Rough figures, taken from calculations and perturbed at random.

With exchange and correlation described by approximate HSE06, the metastable transition level above valence band (+1/0) for F on O's site next to P on Si's site in HfSiO4 (I41/amd) is 3.09 eV.
We report the approximate r²SCAN metastable transition level above valence band (-1/-2) for the carbon-nitrogen pair (CO–NO) in ZrHfO4 (Pc, ordered alloy structure) (remark: a level of C_O–N_O may be missing) as about 2.90 eV.
Result for a vacancy of O next to a vacancy of Sn in rutile SnO2 (P42/mnm) (remark: v_O–v_Sn can rearrange into a lower defect), approximate HSE06 level, metastable transition level above valence band (0/-1): about 0.87 eV.
Method: approximate r²SCAN; property: metastable transition level above valence band (+1/0); structure: Mg on Ga's site next to a vacancy of As in zinc-blende GaAs (F-43m); value: about 0.0 eV.
In the case of the magnesium-carbon pair (Mg_C–C_i) in cubic diamond (C) (remark: Mg_C–C_i(+1) has rearranged away from the named sites; Mg_C–C_i(0) has rearranged away from the named sites), the metastable transition level above valence band (+1/0) from approximate r²SCAN is about 2.73 eV.
The table lists the approximate HSE06 metastable transition level above valence band (-1/-2) for the gallium-fluorine pair (Ga_Si–F_i) in zinc blende SiGe (ordered alloy structure) (remark: Ga_Si–F_i can rearrange into a lower defect) as about 0.21 eV.
Evaluating the metastable transition level above valence band (-3/-4) for the fluorine-silicon pair (FO–SiHf) in ZrHfO4 (Pc, ordered alloy structure) (remark: some electrons of F_O–Si_Hf(-3) may be the host's own) with approximate HSE06 gives 5.30 eV.
If approximate HSE06 is used for the carbon-yttrium pair (CO–YZr) in monoclinic ZrO2, the resulting metastable transition level above valence band (+4/+3) is about 2.1 eV.
We consider the boron-silicon pair (B_Si–Si_i) in Si, for which the approximate r²SCAN metastable transition level above valence band (+1/0) is 0.77 eV.
As for Ge on Zr's site next to a vacancy of Zr in monoclinic ZrO2 (P21/c) (remark: the host may rearrange around Ge_Zr–v_Zr(-2)), the metastable transition level above valence band (-1/-2) with approximate HSE06 comes out at about 1.87 eV.
Method: approximate HSE06; property: metastable transition level above valence band (+5/+4); structure: the carbon-hydrogen pair (C_O–H_i) in ZrHfO4 (Pc, ordered alloy structure); value: about 4.0 eV.
Approximate r²SCAN metastable transition level above valence band (+6/+5) for the nitrogen-yttrium pair (NO–YTi) in anatase TiO2 (I41/amd) (remark: N_O–Y_Ti(+6) may not be converged; the host may rearrange around N_O–Y_Ti(+6)): 1.5 eV.
If you need the metastable transition level above valence band (-3/-4) for the aluminum-gallium pair (AlHf–GaHf) in ZrHfO4 (Pc, ordered alloy structure) (remark: some electrons of Al_Hf–Ga_Hf(-4) may be the host's own; Al_Hf–Ga_Hf(-4) may not be converged), approximate r²SCAN gives about 3.81 eV.
Going by approximate r²SCAN, the metastable transition level above valence band (+1/0) for the silicon-vacancy pair (SiGe–VO) in α-quartz GeO2 (P3121) should be 1.4 eV.
This section concerns N on O's site next to a vacancy of La in rhombohedral LaAlO3 (R-3c), whose metastable transition level above valence band (-1/-2) in approximate r²SCAN is about 2.07 eV.
